Surrogate-model predictions

ML-estimated r2SCAN meta-GGA predicts that Al migration by the interstitial mechanism in In2O3 [Ia-3] (bixbyite, charge +1) has a migration barrier of 1.81 eV. ML-estimated r2SCAN meta-GGA gives Zn diffusing interstitially in elemental silicon (Si) (+1 charge state) a migration barrier of 0.41 eV. ML-r2SCAN meta-GGA predicts that V(O)-mediated As(O) diffusion in hafnium(IV) oxide (HfO2) [P21/c] (monoclinic, +3 charge state) has a migration barrier of 2.61 eV. surrogate r2SCAN meta-GGA predicts that Ta diffusing interstitially in zinc monosulfide (ZnS) [F-43m] (zinc-blende, +5 charge state) has a migration barrier of 1.82 eV. ML-predicted r2SCAN meta-GGA predicts that vanadium diffusing interstitially in tin(IV) oxide (SnO2) [P42/mnm] (rutile, +1 charge state) has a migration barrier of 1.11 eV. ML-predicted r2SCAN meta-GGA gives La diffusing interstitially in gallium monophosphide (GaP) (+3 charge state) a migration barrier of 1.81 eV. ML-predicted r2SCAN meta-GGA gives Se migration by the interstitial mechanism in Al2O3 [C2/m] (θ-phase, charge -2) a migration barrier of 0.94 eV. ML-predicted r2SCAN meta-GGA gives Pt diffusing interstitially in red copper oxide (Cu2O) [Pn-3m] (cuprite, neutral) a migration barrier of 0.77 eV. ML-estimated r2SCAN meta-GGA predicts that Ge migration by the interstitial mechanism in ZrSiO4 [I41/amd] (zircon-type, charge -2) has a migration barrier of 0.72 eV. ML-r2SCAN meta-GGA gives Ta migration by the vacancy mechanism in TiSi2 [Fddd] (C54, on Si's site, paired with a vacancy of Si) a migration barrier of 1.64 eV. estimated r2SCAN meta-GGA predicts that In migration by the interstitial mechanism in ZnO [P63mc] (wurtzite, charge +3) has a migration barrier of 1.13 eV. ML-predicted HSE06 hybrid DFT predicts that Pt diffusing interstitially in zinc telluride (ZnTe) (+1 charge state) has a migration barrier of 0.47 eV. ML-r2SCAN meta-GGA predicts that Au diffusing interstitially in indium monophosphide (InP) (+1 charge state) has a migration barrier of 0.67 eV. ML-HSE06 hybrid DFT gives Si diffusing interstitially in cadmium(II) telluride (CdTe) (+2 charge state) a migration barrier of 0.89 eV. ML-predicted r2SCAN meta-GGA gives V(N)-mediated Na(N) diffusion in titanium(III) nitride (TiN) a migration barrier of 3.41 eV. estimated HSE06 hybrid DFT predicts that V(O)-mediated S(O) diffusion in hafnium(IV) silicate (HfSiO4) [I41/amd] (zircon-type, -2 charge state) has a migration barrier of 4.49 eV. ML-r2SCAN meta-GGA gives Br diffusing interstitially in tungsten(IV) selenide (WSe2) [P63/mmc] (bulk 2H, +1 charge state) a migration barrier of 0.92 eV. surrogate r2SCAN meta-GGA gives vanadium diffusing interstitially in titanium(IV) oxide (TiO2) [I41/amd] (anatase, +3 charge state) a migration barrier of 1.18 eV. surrogate r2SCAN meta-GGA gives Ta diffusing interstitially in tin(II) oxide (SnO) [P4/nmm] (tetragonal, +3 charge state) a migration barrier of 1.21 eV. surrogate HSE06 hybrid DFT gives Fe diffusing interstitially in carborundum (SiC) [P63mc] (4H, +3 charge state) a migration barrier of 2.92 eV. ML-HSE06 hybrid DFT predicts that Si diffusing interstitially in lanthanum sesquioxide (La2O3) [P-3m1] (hexagonal, -2 charge state) has a migration barrier of 1.15 eV. ML-predicted r2SCAN meta-GGA gives Ge diffusing interstitially in zinc monoselenide (ZnSe) (+2 charge state) a migration barrier of 0.81 eV. ML-HSE06 hybrid DFT predicts that Sb diffusing interstitially in yttrium aluminium garnet (Y3Al5O12) [Ia-3d] (garnet, +3 charge state) has a migration barrier of 1.37 eV. estimated r2SCAN meta-GGA predicts that V(Si)-mediated Ca(Si) diffusion in nickel disilicide (NiSi2) [Fm-3m] (fluorite-type) has a migration barrier of 2.05 eV.